Learned estimates of DFT results for materials that may not exist (not first-principles results):

ML-r2SCAN with HSE06 band edges predicts that H_i in Au3SnP7 in P21/m (remark: further charges may be stable) has a donor level (+/0) above Ev of 0.42 eV. ML-r²SCAN predicts that neutral Va_O in Th2Fe2Ge2O in C2/m (O-rich conditions) has an E_form of 5.76 eV. ML-r2SCAN+rVV10 with HSE06 band edges predicts that the SnO2 (100)/La2O2Te (102) interface, fit 2 has a valence band offset ΔEv (positive if lower in La2O2Te) of -3.33 eV. ML-r2SCAN+rVV10 with HSE06 band edges predicts that TiN (001) on a Sn-terminated orthorhombic perovskite-type CaSnO3 (010) substrate has an n-type barrier height of 0.48 eV. ML-r²SCAN predicts that Li3AlS2 in P3m1 has an average lattice thermal conductivity κL at 300 K without isotope scattering (Boltzmann transport equation, r2SCAN) of 4.3 W/m·K. ML-r²SCAN gives PaTaC2 in Pnma a compression modulus of 252 GPa. ML-r2SCANh gives Hf8ZnSc18N27 in P-3m1 an E_form of -2.09 eV atom⁻¹. ML-r2SCAN+U predicts that NaMn2FeO6 in C2/m (remark: without LO-TO splitting) has a top zone-centre optical mode of 643 cm⁻¹. ML-r2SCAN+rVV10 predicts that amorphous 77.3WO3–17.2Bi2O3–5.5Y2O3 (mol%) (remark: a learned potential made the glass) has a ρ of 6.48 g/cc. ML-r²SCAN predicts that ZnO (10-10) with an IrSn2 overlayer has an areal energy density of the interface of 1.15 J/m^2. ML-r²SCAN predicts that the a-ZrO2/Ni3Ru interface (remark: a learned potential made the glass; this method failed a lab check) has an effective work function of 4.41 eV. ML-r2SCAN+rVV10 gives CaSc2O4 (100) grown on MgF2 (101) (remark: this method failed a lab check) a work of interfacial separation of 0.89 J/m^2. ML-r2SCAN+rVV10 gives Tl (0001) on a Fe2P-type Pd2Si (10−11) substrate (remark: this method failed a lab check) a work of separation (WoS) of 1.56 J/m^2. ML-r²SCAN gives amorphous 39.2La2O3–14.6Sc2O3–27.7TiO2–18.5ZrO2 (mol%) (remark: a learned potential made the glass) a static relative permittivity of 24.2. ML-r²SCAN predicts that Mo4Zn5Ga5 in Cmmm has an intraband plasma frequency of 3.28 eV. ML-r2SCAN+rVV10 with HSE06 band edges gives Ca_Hg in MgHgSe2 in P-4m2 (optimal growth conditions for forming the defect) (remark: further charges may be stable) a ΔHf (EF = E_VBM + Eg/2) of 0.65 eV. ML-DD-RSH-CAM gives a vanadium-on-arsenic substitution in FeSi4As4 in P1 (remark: further charges may be stable) a donor level (+/0) above Ev of 0.31 eV. ML-r²SCAN predicts that RhSi on 6H-SiC(0001) has an areal energy density of the interface of 1.74 J/m^2. ML-r²SCAN gives LuScPd2 in Fm-3m an intraband plasma frequency of 6.41 eV. ML-r2SCAN+D3 predicts that amorphous Si13Sb7S80 (remark: a learned potential made the glass) has an estimated band gap (tail states excluded) of 2.20 eV. ML-r²SCAN gives a Ba3Ca2Mg3(112) slab in Immm a surface formation energy of 0.47 J/m^2. ML-r²SCAN predicts that Ba2Ir3AlTi4 in P-4m2 has an E_form of -0.52 eV atom⁻¹. ML-r²SCAN predicts that a pair of Rh_Pt and Pt_Rh antisite defects in Ni10Pt15Rh3 in P213 (charge: 0) has a total energy change on exchanging the positions of two nearby atoms of -0.11 eV. ML-r²SCAN gives Mo10Si3Sb3 in P-62m a compression modulus of 195 GPa.